README: all listed values are machine-learned estimates of what the stated method would give and should not be cited as calculations or measurements. Some random noise has been added.

The surrogate HSE binding energy (positive if they attract) (between neutral defects) for phosphorus incorporated on the germanium sublattice paired with tin incorporated on the silicon sublattice in zincblende Si0.5Ge0.5 (F-43m, atomically ordered alloy) is 0.8 eV.
The binding energy of the complex for neutral pair from neutral constituents (energy released on pairing) for a substitutional cobalt impurity adjacent to a substitutional nitrogen impurity in diamond-cubic germanium (Fd-3m), according to surrogate HSE, is 2.0 eV.
The total binding energy that surrogate HSE assigns to a vacancy with three S and one Bi on neighbouring lattice sites in Si (remark: all defects neutral) is about 10.1 eV.
The best-site segregation energy obtained with surrogate r²SCAN for a single silver interstitial at the Mo/Si(111) interface (remark: an idealized interface) is -1.72 eV.
Question: For Sc on Hf's site next to interstitial Li in monoclinic HfO2 (P21/c), what is the binding energy E_b for neutral defects (positive = bound) in surrogate HSE? Answer: 5.6 eV.
Surrogate r2SCAN+rVV10 relaxed adhesion energy (work per area to split the interface, minimized over which surface keeps the impurity) for RuB2(110) (ruthenium diboride type) coated with Pb(111), with sulfur at 0.60 monolayer coverage at the boundary (remark: this method has passed no lab check, and failed one on pairs that react): 0.7 J/m2.
With surrogate r²SCAN, the relaxed separation energy per unit area for the In(101)/MoB2(10-14) (rhombohedral MoB2 type) interface after the addition of 0.60 ML of fluorine (remark: not checked against measurements) is 0.74 J/m2.
For the binding energy (positive if they attract) (between neutral defects) for a complex of a Cd atom occupying a Cu lattice site and a Bi atom occupying an O lattice site in cuprite (cuprous oxide), the surrogate HSE value is about 0.89 eV.
Surrogate HSE puts the interstitial trapping energy for silicon containing an interstitial gold atom attached to a single In3V defect (remark: all defects neutral) at 2.9 eV.
Surrogate HSE total binding energy (energy released on assembling the neutral cluster from isolated neutral defects) for a cluster of one Se and two N substituted next to a vacancy in diamond cubic Si: 7.7 eV.
The surrogate HSE value of the binding energy (positive if they attract) (between neutral defects) for a carbon interstitial defect complexed with oxygen-site bismuth in anatase titanium dioxide is 1.2 eV.
For the CuAu(101)/Hf-terminated HfB2(0001) (aluminium diboride type) junction incorporating 11.8 nitrogen atoms per square nanometre (remark: this method has passed no lab check, and failed one on pairs that react), we find the surrogate r2SCAN+rVV10 relaxed work of separation (impurity left on the energetically preferred surface) to be 1.3 J/m2.
We consider substitutional beryllium at the Si(111) face beneath a layer of Y (hcp) (remark: an idealized interface), for which the surrogate r²SCAN segregation energy (dopant energy at the best interface site minus that inside the semiconductor) is about -1.4 eV.
Surrogate HSE puts the pair binding energy (neutral defects, > 0 is attractive) for a lithium substitutional on boron next to lithium in an interstitial position in boron nitride (F-43m) at about 5.3 eV.
Note that the surrogate HSE attachment energy (one extra neutral interstitial joining a neutral cluster, positive if bound) for a complex of one vacancy and two B on adjoining lattice sites in diamond cubic Si (Fd-3m) after capturing an interstitial copper atom is 3.4 eV.
System: a N interstitial paired with S-site H in 2H-WS2 (P63/mmc); functional: surrogate HSE; pairing energy (neutral pair from neutral constituents, energy cost of separating the pair): 3.75 eV.
